At the ML-r2SCAN+rVV10 level, Zn₂IrBa₆Br₃ (C2/m) shows a Fermi-level density of states g(EF) in the presence of SOC of 0.500 per eV per atom.